## RbMnF₃(100) (Pm-3m) on top of BaTiO₃(100) (P4mm)
ML-r²SCAN+rVV10 results
remark: this method failed a lab check
work of interfacial separation: 1.86 J/m2

## Hf₃Al₃C₅(0001) (P6₃/mmc) on top of Y₂Si₂O₇(010) (C2/m), coincidence cell 2
ML-r²SCAN+rVV10 results
remark: this method failed a lab check
work of interfacial separation: 1.73 J/m2

## Fd-3m ZnGa2O4(111) on Fm-3m Mg2Si(111)
ML-r²SCAN+rVV10 results
remark: this method failed a lab check
work of interfacial separation: 2.57 J/m2

## In(101) (I4/mmm) on top of SnO₂(110) (P4₂/mnm)
ML-r²SCAN+rVV10 results
remark: this method failed a lab check
work of interfacial separation: 1.31 J/m2